# Values estimated by a neural network for real and hypothetical materials

[an ML model of the study of adsorption in HSE06+D4 (starting from r²SCAN's structures)] CoCuLa2O6(11-20) surface [R-3, No. 148]: adsorption energy of hydrogen from HSE06 with the D4 dispersion correction = -2.23 eV
[ML-r2SCAN] Ti12GaIn3 [P4/mmm]: E_form = -0.22 eV per atom
[ML-r²SCAN+rVV10] Mo(110)/V5Si3(101) (remark: this method failed a lab check): interface separation energy = 4.98 J m-2
[ML-r²SCAN with HSE06 band edges] Hf2Au on AlGaSb2(110) (remark: this method failed a lab check): electron injection barrier = 0.32 eV
[ML-r²SCAN+rVV10] Sr4P2O(001) surface [Cmce, No. 64], from the bulk band edges: ionization potential = 3.06 eV
[ML-HSE06 with spin–orbit coupling] junction between Ga0.3125In0.6875Sb and Al0.3125In0.6875Sb, strained to InP (110) (remark: this method failed a lab check): CBM of In0.6875Al0.3125Sb relative to In0.6875Ga0.3125Sb = 0.22 eV
[ML-r²SCAN+rVV10] Sr2Ge2Sb [P4/mbm, No. 127]: E_form = -0.70 eV per atom
[ML-HSE06 with spin–orbit coupling] junction between Al0.4375Ga0.5625P0.6875Sb0.3125 and GaAs, strained to InP (001) (remark: this method failed a lab check): CBM of GaAs relative to Al0.4375Ga0.5625P0.6875Sb0.3125 = -0.35 eV
[ML-r²SCAN+U] Cr2TeO6 [P63]: CBM effective mass = 1.79 m_0
[ML-r²SCAN+rVV10 with HSE06 band edges] P-6m2 LiPd(0001) on Pn-3m SiC2N4(111) (remark: this method failed a lab check): electron injection barrier = 2.01 eV
[ML-r2SCAN] Ta3AsS [Cmcm], (010) surface: work function φ = 4.03 eV
[ML-r²SCAN+rVV10] Lu(0001)/TaON(111) (remark: this method failed a lab check): interface separation energy = 3.50 J m-2
[ML-r2SCAN] cesium metaarsenite (CsAsO2) [Pbcm, No. 57]: effective hole mass = 5.4 m_0
[ML-r2SCAN] YAgTh [P63/mmc, No. 194], V_Ag (q = 0) center, Ag-rich regime: ΔE_f = 1.26 eV
[ML-r2SCAN] VSc7C6N2 [P3m1, No. 156], Vac_Sc (q = 0) center, Sc-rich regime: ΔE_f = 4.58 eV
[ML-r²SCAN+rVV10] amorphous Ga59In22Zn9W10 oxide (remark: a learned potential made the glass): E-modulus = 98 GPa
[ML-r²SCAN+rVV10] TiNb3O6(10-11)/SiO2(001) (I-42d) (remark: this method failed a lab check): interface separation energy = 2.15 J m-2
[ML-r²SCAN+rVV10] Na4Si2S5 [P-1, No. 2], temperature: 300: direction-averaged phonon thermal conductivity of the isotopically pure crystal at 300 K from the Boltzmann transport equation with r2SCAN = 1.27 W m-1 K-1
[ML-r²SCAN+rVV10] glassy Al2O3-SiO2-GeO2 (44.9 mol% Al2O3 and 8.7 mol% GeO2, balance SiO2) (remark: a learned potential made the glass): mass per unit volume = 2.94 g/cm³
[ML-HSE06] BeZr4(AsO4)6 [R-3]: ε_∞ = 2.85
[ML-PBEsol] Cu4TlS3(111) surface [P4/mmm, No. 123]: surface energy per unit area = 0.32 J m-2
[ML-r2SCAN] WIn2O3 [P1, No. 1]: plasma frequency ω_p = 3.06 eV
[ML-r²SCAN+rVV10] HAuCl4 [P21/c], neutral Cl vacancy, Cl-rich: ΔE_f = 1.24 eV
[ML-r2SCAN] Pt3SnNb2Rb2O14(1-31) surface [P-1, No. 2]: surface energy per unit area = 1.00 J m-2